Machine-learning estimates, not calculations

Within ML-predicted r2SCAN+rVV10, the hexagonal close-packed Os(0001)/α-GaF3(01-12) interface (remark: this method failed a lab check: work of separation) is found to have an interface separation energy of 0.84 J/m².
the hexagonal Zr5Ge3(10-10)/tetragonal Ga2AsP(100) [zincblende (110)] interface was studied in ML-predicted r2SCAN+rVV10 (remark: this method failed a lab check: work of separation), where its interface separation energy equals 2.6 J/m².
Within ML-predicted r2SCAN+rVV10, the cubic LaSn3(100)/cubic ScPt(110) interface is found to have an interface separation energy of 1.94 J/m².
Within ML-predicted r2SCAN+rVV10, the cubic ZrMo2(110)/CaF2-type NiSi2(110) interface is found to have an interface separation energy of 4 J/m².
the tetragonal MnGa(001)/tetragonal WSi2(110) interface was studied in ML-predicted r2SCAN+rVV10, where its interface separation energy equals 3.95 J/m².
Within ML-predicted r2SCAN+rVV10, the monoclinic NbAs2(10-1)/tetragonal BAsO4(100) interface (remark: this method failed a lab check: work of separation) is found to have an interface separation energy of 0.39 J/m².
Within ML-predicted r2SCAN+rVV10, the body-centered cubic Mo(100)/cubic Pd3Sn(100) interface is found to have an interface separation energy of 4.28 J/m².
Within ML-predicted r2SCAN+rVV10, P63/mmc Zr(0001) on P63/mmc Hf2S(10-10) is found to have an interface separation energy of 3.16 J/m².
Within ML-predicted r2SCAN+rVV10, a TiAl(101)/MgO(110) stack (remark: this method failed a lab check: a work of adhesion's change between two substrates) is found to have a work of interfacial separation per unit area of 1.92 J/m².
Within ML-predicted r2SCAN+rVV10, the hexagonal Ru(10-11)/cubic K2PdCl6(110) interface (remark: this method failed a lab check: work of separation) is found to have an interface separation energy of 1.77 J/m².
the Co2Si-type Ni2Ge(001)/FeB-type TiB(001) interface was studied in ML-predicted r2SCAN+rVV10, where its interface separation energy equals 4.73 J/m².
Within ML-predicted r2SCAN+rVV10, the rhombohedral LiPb(10-11)/rhombohedral CaCN2(01-12) interface (remark: this method failed a lab check: work of separation) is found to have an interface separation energy of 0.87 J/m².
Within ML-predicted r2SCAN+rVV10, the rock-salt NbN(100)/monoclinic TiO(20-1) interface is found to have an interface separation energy of 1.6 J/m².
Within ML-predicted r2SCAN+rVV10, Fm-3m Al(110) on R-3c LaAlO3(11-20) (remark: this method failed a lab check: work of separation) is found to have an interface separation energy of 1.24 J/m².
Within ML-predicted r2SCAN+rVV10, Sr(001) on YF3(010) (β-YF3 structure) (remark: this method failed a lab check: a work of adhesion's change between two substrates) is found to have a work of interfacial separation per unit area of 0.48 J/m².
Within ML-predicted r2SCAN+rVV10, a Ni(001)/Ti-terminated Ti2SnC(0001) stack (remark: this method has passed no lab check, and failed one on pairs that react) is found to have a work of interfacial separation per unit area of 5.25 J/m².
P-3m1 Pr2O2S(0001) on Fd-3m Si(111) was studied in ML-predicted r2SCAN+rVV10, where its interface separation energy equals 1.44 J/m².
Within ML-predicted r2SCAN+rVV10, Ibam V6Si5(011) on Fm-3m GeTe(111) (remark: this method failed a lab check: work of separation) is found to have an interface separation energy of 1.77 J/m².
Within ML-predicted r2SCAN+rVV10, Fd-3m LuRh2(111) on Pm-3m PdCu3(110) is found to have an interface separation energy of 3.64 J/m².
P6/mmm LaZn5(0001) on Pnma BaCO3(001) was studied in ML-predicted r2SCAN+rVV10 (remark: this method failed a lab check: work of separation), where its interface separation energy equals 0.65 J/m².
Within ML-predicted r2SCAN+rVV10, a Ba(110)/BiOCl(001) stack (remark: this method failed a lab check: a work of adhesion's change between two substrates) is found to have a work of interfacial separation per unit area of 0.94 J/m².
the tetragonal Ta5Si3(110)/orthorhombic ZrPtGe(001) interface was studied in ML-predicted r2SCAN+rVV10, where its interface separation energy equals 4.42 J/m².
Within ML-predicted r2SCAN+rVV10, the high-temperature BaGeO3(001)/orthorhombic PtF4(100) interface is found to have an interface separation energy of 1.05 J/m².
the orthorhombic perovskite NaMgF3(010)/rhombohedral Al6Ge5(10-11) interface was studied in ML-predicted r2SCAN+rVV10, where its interface separation energy equals 0.61 J/m².